{"compound": "a-SiYBOxNy (Si:Y:B = 69:27:4, O:N = 57:43)", "method": "ML-r2SCAN+rVV10", "remark": "a learned potential made the glass", "E [GPa]": 126}
{"compound": "a-Te0.6Sr0.4O1.6", "method": "ML-r2SCAN+rVV10", "remark": "a learned potential made the glass", "E [GPa]": 38.6}